Estimates from a network trained on simulations for real and hypothetical materials

We ran ML-r2SCAN on amorphous SiO2/HfO2 with a dipole layer of Pm oxide (remark: a learned potential made the glass; this method failed a lab check; the HfO2 is largely crystalline) and found that its ΔVt is -0.546 V.
When amorphous SiO2/HfO2 with a mixed-oxide dipole layer (75% Ti, 25% Sm) is calculated with ML-r2SCAN (remark: a learned potential made the glass; this method failed a lab check; the HfO2 is largely crystalline), the ΔVt is -0.159 V.
When an amorphous SiO2–HfO2 dielectric stack whose thallium oxide interlayer contains 3.6×10¹⁴ cations per square centimetre is calculated with ML-r2SCAN (remark: a learned potential made the glass; this method failed a lab check; the HfO2 is largely crystalline), the ΔVt is -1.157 V.
When amorphous SiO2/HfO2 with a mixed-oxide dipole layer (75% Ca, 25% Ce) is calculated with ML-r2SCAN (remark: a learned potential made the glass; this method failed a lab check; the HfO2 is largely crystalline), the ΔVt is -0.752 V.
We ran ML-r2SCAN on amorphous SiO2/HfO2 with a mixed-oxide dipole layer (75% Ti, 25% Yb) (remark: a learned potential made the glass; this method failed a lab check; the HfO2 is largely crystalline) and found that its ΔVt is -0.066 V.
We ran ML-r2SCAN on amorphous SiO2/HfO2 with a mixed-oxide dipole layer (75% Gd, 25% Ti) (remark: a learned potential made the glass; this method failed a lab check; the HfO2 is largely crystalline) and found that its ΔVt is -0.322 V.
When amorphous SiO2/HfO2 with a mixed-oxide dipole layer (75% Y, 25% Be) is calculated with ML-r2SCAN (remark: a learned potential made the glass; this method failed a lab check; the HfO2 is largely crystalline), the ΔVt is -0.304 V.
When an amorphous SiO2–HfO2 dielectric stack whose tantalum oxide interlayer contains 10.9×10¹⁴ cations per square centimetre is calculated with ML-r2SCAN (remark: a learned potential made the glass; this method failed a lab check; the HfO2 is largely crystalline), the ΔVt is -0.220 V.
We ran ML-r2SCAN on amorphous SiO2/HfO2 with a mixed-oxide dipole layer (75% Zr, 25% Mg) (remark: a learned potential made the glass; this method failed a lab check; the HfO2 is largely crystalline) and found that its ΔVt is -0.137 V.
We ran ML-r2SCAN on amorphous SiO2/HfO2 with a mixed-oxide dipole layer (50% Mo, 50% Sc) (remark: a learned potential made the glass; this method failed a lab check; the HfO2 is largely crystalline) and found that its ΔVt is -0.162 V.
We ran ML-r2SCAN on amorphous SiO2/HfO2 with an oxide layer of 75% Nd and 25% Ti (remark: a learned potential made the glass; this method failed a lab check; the HfO2 is largely crystalline) and found that its ΔVt is -0.431 V.
We ran ML-r2SCAN on amorphous SiO2/HfO2 with an oxide layer of 75% Ra and 25% Eu (remark: a learned potential made the glass; this method failed a lab check; the HfO2 is largely crystalline) and found that its ΔVt is -1.036 V.
We ran ML-r2SCAN on amorphous SiO2/HfO2 with an oxide layer of 75% La and 25% Ta (remark: a learned potential made the glass; this method failed a lab check; the HfO2 is largely crystalline) and found that its ΔVt is -0.501 V.
When amorphous SiO2/HfO2 with a mixed-oxide dipole layer (50% Ac, 50% Zr) is calculated with ML-r2SCAN (remark: a learned potential made the glass; this method failed a lab check; the HfO2 is largely crystalline), the ΔVt is -0.408 V.
We ran ML-r2SCAN on amorphous SiO2/HfO2 with a mixed-oxide dipole layer (75% Ga, 25% C) (remark: a learned potential made the glass; this method failed a lab check; the HfO2 is largely crystalline) and found that its ΔVt is 0.055 V.
When amorphous SiO2/HfO2 with a mixed-oxide dipole layer (75% La, 25% Ag) is calculated with ML-r2SCAN (remark: a learned potential made the glass; this method failed a lab check; the HfO2 is largely crystalline), the ΔVt is -0.815 V.
When amorphous SiO2/HfO2 with an oxide layer of 75% Nb and 25% Zr is calculated with ML-r2SCAN (remark: a learned potential made the glass; this method failed a lab check; the HfO2 is largely crystalline), the ΔVt is -0.163 V.
We ran ML-r2SCAN on amorphous SiO2/HfO2 with a mixed-oxide dipole layer (75% Po, 25% Al) (remark: a learned potential made the glass; this method failed a lab check; the HfO2 is largely crystalline) and found that its ΔVt is -0.754 V.
When amorphous SiO2/HfO2 with a mixed-oxide dipole layer (50% Ce, 50% V) is calculated with ML-r2SCAN (remark: a learned potential made the glass; this method failed a lab check; the HfO2 is largely crystalline), the ΔVt is -0.439 V.
We ran ML-r2SCAN on amorphous SiO2/HfO2 with a mixed-oxide dipole layer (50% Ho, 50% Tc) (remark: a learned potential made the glass; this method failed a lab check; the HfO2 is largely crystalline) and found that its ΔVt is -0.262 V.
When amorphous SiO2/HfO2 with a mixed-oxide dipole layer (75% Lu, 25% Te) is calculated with ML-r2SCAN (remark: a learned potential made the glass; this method failed a lab check; the HfO2 is largely crystalline), the ΔVt is -0.321 V.
When amorphous SiO2/HfO2 with a mixed-oxide dipole layer (50% U, 50% Zr) is calculated with ML-r2SCAN (remark: a learned potential made the glass; this method failed a lab check; the HfO2 is largely crystalline), the ΔVt is -0.174 V.
We ran ML-r2SCAN on amorphous SiO2/HfO2 with a mixed-oxide dipole layer (75% Ca, 25% Mo) (remark: a learned potential made the glass; this method failed a lab check; the HfO2 is largely crystalline) and found that its ΔVt is -0.673 V.
We ran ML-r2SCAN on amorphous SiO2/HfO2 with a mixed-oxide dipole layer (50% Ce, 50% Ga) (remark: a learned potential made the glass; this method failed a lab check; the HfO2 is largely crystalline) and found that its ΔVt is -0.279 V.